Estimates, from a fitted model

# ML-estimated bandgap [eV]; ML-estimated volume per atom V₀ [Å³/atom]; ML-estimated bulk modulus [GPa]; ML-estimated shear modulus [GPa]
BNaO6Ti2 | 3.54, 11.1, 134, 64
Li2BaS8Ge3 | 3.17, 23, 29.8, 16.8
TaAuO4 | 2.36, 12.8, 109, 52
KBaNdSb2S6 | 1.85, 27, 33.6, 18.6
KSm$_{3}$Se$_{5}$ | 1.87, 29, 41.1, 22.2
BaReF9 | 3.43, 14.6, 24.7, 13.5
Si$_{0.99}$Ge$_{0.01}$O$_{2}$ | 8.63, 12.9, 40.4, 44.4
La$_{2}$MnRuO$_{6}$ | 0.62, 12.6, 145, 53
Tl$_{2}$Sn$_{3}$Br$_{9}$ | 3.08, 32, 17.0, 7.6
K$_{2}$PdCl$_{3.2}$F$_{0.8}$ | 1.82, 27, 16.3, 9.1
NaH$_{3}$S$_{2}$O$_{6}$ | 6.66, 11.4, 22.3, 12.8
KCu0.5Ag1.5BiS3 | 1.36, 24, 33.6, 15.3
KNd$_{3}$SiS$_{7}$ | 2.92, 23, 56, 28.8
BaLaOP | 1.48, 26, 60, 30.1
Nd3Si2S8I0.94Sn0.06 | 2.77, 24, 51, 25.0
Ba4SbPO | 1.01, 33, 38.8, 21.5
Li$_{2}$ZnSnO$_{3.1}$Se$_{0.9}$ (I$\bar{4}$) | 2.70, 14.3, 67, 30.2
Er2Se4O11 | 4.49, 14.6, 38.5, 20.7
Ba$_{2}$Mn$_{0.11}$Cd$_{0.89}$Ag$_{1.86}$Se$_{2}$O$_{2}$ | 1.49, 21, 60, 30.3
Bi$_{3}$BrSe$_{2}$O$_{11}$ | 3.42, 15.3, 68, 27.0
KCuF$_{0.45}$Cl$_{2.55}$ | 2.38, 23, 20.0, 9.5
Si$_{0.25}$Ge$_{0.75}$O$_{2.03}$H$_{0.06}$ | 5.58, 12.6, 61, 37.6
Zn$_{3}$P$_{2}$Se$_{0.2}$O$_{7.8}$ | 5.16, 12.7, 61, 30.0
TlSi$_{3}$SnI$_{15}$ | 2.31, 42, 10.9, 5.4
BaTaPO$_{2}$ | 1.06, 17.2, 111, 72
GeZr$_{0.4}$Ti$_{0.6}$O$_{3}$ (Pnma) | 2.53, 13.3, 65, 41.0
TbCsTe$_{3}$Hg | 1.69, 37, 21.3, 12.3
InAgSn$_{3}$Se$_{8}$ | 1.16, 26, 36.0, 15.9
Bi$_{2}$Se$_{2}$S (R$\bar{3}$m) | 0.39, 28, 44.0, 21.2
ZnSc2S3.34Se0.66 | 1.90, 21, 81, 33.0
Sr$_{2}$CaWS$_{6}$ | 1.78, 24, 52, 23.8
CuBSe2 (I-42d) | 3.00, 16.9, 98, 48.7